formula  symmetry  functional  optical constant n at 589 nm
BiFeP2F6  Cc, monoclinic  ML-r²SCAN shifted to the HSE06 gap + spin-orbit coupling  2.25